Estimates, from a fitted model

For each compound: ML-estimated highest phonon frequency [cm⁻¹]; ML-estimated formation enthalpy per atom [eV/atom]; ML-estimated Debye θ [kelvins]
hexagonal Ag₀.₉₄H₀.₀₆CoO₂.₀₅₈ (No. 194), 762, -0.9, 372
Al₀.₈₉B₁.₉C₀.₁, 1091, -0.13, 887
Ba₂AgGe₃, 223, -0.60, 234
K11O3, 253, -0.75, 145
Sr2KClO6, 925, -1.8, 343
Te3As4 (R-3m), 212, -0.06, 205
Sr2Nb6Te2O21, 924, -2.6, 388
monoclinic SrLaO₂(NO₃) (No. 8), 1348, -2.4, 351